CrCo2ZnC in P4/mmm was studied in ML-r2SCAN meta-GGA, where its interband contribution to ε_2 at 3 eV equals 10.8.
Ba3Pd4Si4 in No. 71 was studied in ML-r2SCAN meta-GGA, where its interband contribution to ε_2 at 3 eV equals 5.96.
Ba6La3AlCoB10 in No. 2 was studied in ML-r2SCAN meta-GGA, where its interband contribution to ε_2 at 3 eV equals 9.0.
Zn5RhAu4 in No. 123 was studied in ML-r2SCAN meta-GGA, where its interband contribution to ε_2 at 3 eV equals 9.0.
Ba4SnBiAs2 in No. 123 was studied in ML-r²SCAN+rVV10, where its interband contribution to ε_2 at 3 eV equals 7.40.
Within ML-r2SCAN meta-GGA, ScCu9Sn2 in No. 166 is found to have an interband contribution to ε_2 at 3 eV of 11.9.
Within ML-r2SCAN meta-GGA, Ti4YSb in No. 107 is found to have an interband contribution to ε_2 at 3 eV of 13.8.
Within ML-r2SCAN meta-GGA, In2NiMn in No. 146 is found to have an interband contribution to ε_2 at 3 eV of 14.6.
Within ML-r2SCAN meta-GGA, Sc6RhGa5 in Cmmm is found to have an interband contribution to ε_2 at 3 eV of 14.6.
Within ML-r2SCAN meta-GGA, Mg9Cu3P7Ru14Pt in No. 166 is found to have an interband contribution to ε_2 at 3 eV of 12.4.
Co3Ni5 in Cmmm was studied in ML-r2SCAN meta-GGA, where its interband contribution to ε_2 at 3 eV equals 14.0.
Within ML-r2SCAN meta-GGA, Pd12In3Bi in P4/mmm is found to have an interband contribution to ε_2 at 3 eV of 11.2.
Within ML-r2SCAN meta-GGA, Sr2Rh5Al2Sn in No. 127 is found to have an interband contribution to ε_2 at 3 eV of 9.1.
Ba2Pd4GaGe3 in P-4m2 was studied in ML-r2SCAN meta-GGA, where its interband contribution to ε_2 at 3 eV equals 5.32.
Within ML-r2SCAN meta-GGA, Sc2CuCa3 in No. 69 is found to have an interband contribution to ε_2 at 3 eV of 4.45.
Within ML-r2SCAN meta-GGA, Y6Ho6Ir2Rh in R-3m is found to have an interband contribution to ε_2 at 3 eV of 11.2.
Zr5Al6 in No. 65 was studied in ML-r2SCAN meta-GGA, where its interband contribution to ε_2 at 3 eV equals 13.1.
Within ML-r2SCAN meta-GGA, TiNbRu in No. 63 is found to have an interband contribution to ε_2 at 3 eV of 24.2.
Within ML-r2SCAN meta-GGA, AcPt6B3 in No. 107 is found to have an interband contribution to ε_2 at 3 eV of 13.9.
Within ML-r2SCAN meta-GGA, Ti3Nb2Ir2 in No. 139 is found to have an interband contribution to ε_2 at 3 eV of 17.4.
Ca2ZrPt4Ge3 in No. 115 was studied in ML-r2SCAN meta-GGA, where its interband contribution to ε_2 at 3 eV equals 12.0.
Within ML-r2SCAN meta-GGA, In6SnBi in No. 123 is found to have an interband contribution to ε_2 at 3 eV of 7.71.
La5TbAl4 in P4/mmm was studied in ML-r2SCAN meta-GGA, where its interband contribution to ε_2 at 3 eV equals 11.7.
Within ML-r2SCAN meta-GGA, Sc2Rh2Ga in No. 71 is found to have an interband contribution to ε_2 at 3 eV of 15.9.